{"formula": "Fe2MnTeO6F3", "sg": "P-1, no. 2", "xc": "ML-r²SCAN+U", "remark": "without LO-TO splitting", "highest Γ-point phonon frequency [1/cm]": 805}
{"formula": "Pa-3 RuSe2(100) on C2/m Al2O3(100)", "xc": "ML-r²SCAN+rVV10", "remark": "this method failed a lab check", "work of separation W_sep [J/m2]": 0.41}
{"formula": "Pd/GaP(110) interface", "xc": "ML-r²SCAN with HSE06 band edges", "remark": "this method failed a lab check", "Schottky barrier to the conduction band [eV]": 1.35}
{"formula": "W3Pt gate electrode on a-HfSiO4", "xc": "ML-r2SCAN meta-GGA", "remark": "a learned potential made the glass", "unrelaxed Wad [J/m2]": 1.55}
{"formula": "(01-12)-oriented huntite-type SmGa3B4O12 surface", "xc": "ML-r2SCAN meta-GGA", "remark": "4f levels left out", "E_vac − E_VBM [eV]": 6.99}
{"formula": "Ga4SiSb2Se", "sg": "I-42m", "xc": "ML-r2SCAN meta-GGA", "remark": "without LO-TO splitting", "highest Γ-point phonon frequency [1/cm]": 371}
{"formula": "Co", "sg": "Im-3m", "case": "dilute Ti solute", "xc": "ML-r2SCAN meta-GGA", "heat of solution with respect to the pure elemental solute [eV]": -0.91}
{"formula": "In", "sg": "I4/mmm", "case": "dilute Si solute", "xc": "ML-r2SCAN meta-GGA", "heat of solution with respect to the pure elemental solute [eV]": 1.24}
{"formula": "Mg2Cu/diamond(111) interface", "xc": "ML-r2SCAN meta-GGA", "interfacial energy [J/m2]": 3.15}
{"formula": "La2ZnSe4", "sg": "P-42m, no. 111", "xc": "ML-r²SCAN+rVV10", "G [GPa]": 28.3}
{"formula": "Al4Zr2Si5", "sg": "Ibam, no. 72", "case": "one aluminum and one zirconium atom with their lattice sites swapped, charge: 0", "xc": "ML-r2SCAN meta-GGA", "antisite pair formation energy (nearby sites) [eV]": 1.53}
{"formula": "TaKFr2Te4", "sg": "I-42m, no. 121", "xc": "ML-r²SCAN+rVV10", "hole mass [m_e]": 1.10}